Rough figures, taken from calculations and perturbed at random

{"formula": "hafnium zirconium oxide HfZrO₄", "sg": "Pc", "case": "nearest-neighbor La_Zr–N_O pair, ordered mixed crystal", "xc": "approximate HSE06 hybrid DFT", "transition level above valence band (+2/+1) [eV]": 2}
{"formula": "alpha-quartz GeO₂", "sg": "P3₁21", "case": "nearest-neighbor Al_Ge–Si_Ge pair", "xc": "approximate HSE06 hybrid DFT", "transition level above valence band (0/-1) [eV]": 1.54}